These notes report only estimates from a machine-learned model of what the named methods would give, not calculations or measurements. Some random noise has been added.

Entry for P on the S sublattice and one S atom in an interstitial position on neighbouring sites in bulk 2H-WS2: ML-estimated HSE06 complex binding energy (sum of the two neutral formation energies minus that of the neutral pair) = 1.1 eV.
The ML-estimated HSE06 prediction for the binding energy (energy released when two neutral defects form a neutral pair) of N on the O sublattice next to substitutional Ga on the Ce site in CeO2 is about 0.1 eV.
System: the In_Ga substitutional defect and an interstitial Ta atom side by side in zinc-blende GaSb; functional: ML-estimated HSE06; binding energy (energy released when two neutral defects form a neutral pair): about 0.32 eV.
Applied to the P_S substitutional defect adjacent to vanadium substituting for W in WS2 (P63/mmc), ML-estimated HSE06 gives the pair binding energy (neutral charge states, negative if unbound) as 0.27 eV.
With the ML-estimated HSE06 functional, the neutral complex binding energy for a pair of adjacent defects in rutile SnO2 comprising the Mg_Sn substitutional defect and interstitial Nb works out to 5.7 eV.
As for an extra C atom between lattice sites with the Zr interstitial as its nearest neighbour in polar orthorhombic HfO2 (remark: all defects neutral), the defect-defect binding energy with ML-estimated HSE06 comes out at about 3.7 eV.
We consider the Ni-on-Zn substitution immediately neighbouring Nb at an interstitial site in ZnTe (F-43m), for which the ML-estimated HSE06 binding energy (neutral pair relative to its separate neutral parts, positive if bound) is about 2.3 eV.
In this work, the defect-defect binding energy for Fe at an interstitial site and the Ba_Si substitutional defect on neighbouring sites in Si3N4 (P63/m) (remark: all defects neutral) at the ML-estimated HSE06 level is 7.1 eV.
The predicted neutral complex binding energy for a complex of Ag at an interstitial site and the O vacancy at nearest-neighbour separation in BeO (P63mc), using ML-estimated HSE06, is 5.7 eV.
[ML-estimated HSE06] The pair binding strength (energy by which the neutral pair lies below its separate neutral constituents) for the Te-on-O substitution immediately neighbouring one N atom in place of a host O atom in HfZrO4 is about 1.4 eV.
Using ML-estimated HSE06, we find that the pair stabilization energy (energy saved by combining two neutral defects into a neutral complex) for Ag at an interstitial site and a single Ni interstitial side by side in LaAlO3 (R-3c) is 0.8 eV.
ML-estimated HSE06 | a single N interstitial and one Sc atom in an interstitial position on neighbouring sites in rutile SnO2 (remark: all defects neutral) | pairwise binding energy | about 3.2 eV
The ML-estimated HSE06 number for the defect-pair binding energy of the 1NN complex of one Bi atom in place of a host O atom with Bi occupying one O site in monoclinic HfO2 (remark: all defects neutral) is 0.9 eV.
For reference, the ML-estimated HSE06 binding energy for Se on the O sublattice and a single Ru interstitial side by side in rutile SnO2 (remark: all defects neutral) is 0.92 eV.
In this work, the pair binding energy (energy of the isolated neutral defects minus that of the neutral pair) for the As_O substitutional defect and one C atom in place of a host O atom side by side in rutile GeO2 at the ML-estimated HSE06 level is 2.3 eV.
The ML-estimated HSE06 neutral-state binding energy for F occupying one P site next to Zn at a site normally held by In in InP is 1.87 eV.
Modelling α-Al2O3 with Bi occupying one O site sitting right next to the Mn_i defect with ML-estimated HSE06, one finds that the neutral binding energy (referenced to the two isolated neutral defects, positive if pairing is favoured) is about 3.64 eV.
Evaluating the binding energy (cost of moving the two defects far apart, all species neutral) for substitutional Sb on the B site directly beside Sc occupying one B site in BN (F-43m) with ML-estimated HSE06 gives about 0.2 eV.
